crystal, space group, case, functional, remark, result
Ba3GdTa2HO10, Pbca, Ti on Ta's site, ML-HSE06, further charges may be stable, trap level Et − Ev (+/0) 0.9 eV
amorphous Si0.8In0.2O1.9 on 4H-SiC, -, -, ML-r2SCAN with hybrid band edges, a learned potential made the glass; this method failed a lab check, electron injection barrier 0.8 eV
"amorphous Al₂O₃-CaO (48.5 mol% CaO, balance Al₂O₃)", -, -, ML-r2SCAN+rVV10, a learned potential made the glass, per-atom formation energy -3.3 eV atom⁻¹
MgSc₂Mn₅Se₉, "P1, triclinic", -, ML-r2SCAN, -, electronic part of the relative permittivity (εel) 7.4
Al₃Tl₂In₃H₂O₁₃, "C2/m, monoclinic", "one aluminum and one indium atom with their lattice sites swapped, charge: 0", ML-r2SCAN, -, formation energy of a close antisite pair 0.4 eV
junction between β-In₀.₂₅Ga₁.₇₅O₃ and β-AlIn₀.₂₅Ga₀.₇₅O₃ on a (001) β-Al₀.₇₅Ga₁.₂₅O₃ substrate, -, -, an ML model of a dielectric-dependent hybrid with spin–orbit coupling, this method failed a lab check, Ev(β-In₀.₂₅Ga₁.₇₅O₃) - Ev(β-AlIn₀.₂₅Ga₀.₇₅O₃) 0.2 eV
monolayer PdS2 on NiSi2(111), -, -, ML-r2SCAN+rVV10 with HSE06 band edges, this method failed a lab check, n-SBH 0.7 eV
NiMnSi(110) surface, "P4/mbm, tetragonal", -, ML-RPBE, -, energy of hydrogen adsorption with the revised Perdew–Burke–Ernzerhof (RPBE) functional -0.4 eV
Sc₄PdC₂(130) surface, "Cmcm, orthorhombic", -, ML-r2SCAN, -, work function Φ 3.5 eV
Fm-3m ScS(100) on Fm-3m BaTe(100), -, -, ML-r2SCAN+rVV10 with HSE06 band edges, this method failed a lab check, n-SBH 0.2 eV
CuCo2, C2/m, -, ML-r2SCAN, -, G 81 GPa
"largely disordered Tl₃Sc electrode on Al₂O₃, with 4.5 interfacial O atoms per nm²", -, -, ML-r2SCAN, a learned potential made the glass; this method failed a lab check, "effective gate work function φm,eff 4.2 eV"
junction between In₀.₅Ga₀.₅Sb and AlSb on a (001) GaSb substrate, -, -, ML-HSE06 with spin–orbit coupling, this method failed a lab check, Ec(AlSb) - Ec(In₀.₅Ga₀.₅Sb) 0.6 eV
Be₂Te₇Cl₆, "Pnnm, orthorhombic", S incorporated on the Cl sublattice, ML-r2SCAN+rVV10 with HSE06 band edges, further charges may be stable, acceptor ionization energy (0/−) 0.5 eV
Mn₃Ga₄Pd₉O₂, "P4/mmm, tetragonal", -, ML-r2SCAN, -, formation enthalpy -0.7 eV atom⁻¹
"Sb(0001) [R3̄m]/K₂SO₄(001) [Pnma] stack, coincidence cell 2", -, -, ML-r2SCAN+rVV10, this method failed a lab check, interface separation energy 0.2 J m⁻²
Nd₅Ru₂O₁₂, "C2/m, monoclinic", -, ML-r2SCAN+U, -, K0 153 GPa
Hf2BC2, I4/mmm, (001) surface, ML-r2SCAN, -, work function Φ 3.7 eV
BaZr(GdO₃)₂, "R3̄c, rhombohedral", -, ML-r2SCAN, -, G 57 GPa
AgGa6Sn, P-1, -, ML-r2SCAN, -, bare plasma frequency ωpl 7.0 eV
amorphous Si₅₁Se₂₈Te₂₁, -, -, ML-r2SCAN+rVV10, a learned potential made the glass, modulus of elasticity 31 GPa
ZnMgInSe₃(010) surface, "Cc, monoclinic", -, ML-r2SCAN+rVV10, -, valence band maximum below the vacuum level 5.5 eV
LaFeGe, "P1̄, triclinic", "neutral La vacancy, under lanthanum-rich conditions", ML-r2SCAN, -, energy of formation 2.8 eV
Hf10AlSn3, Cmcm, -, ML-PBEsol, -, electrical resistivity at 300 K 106 μΩ·cm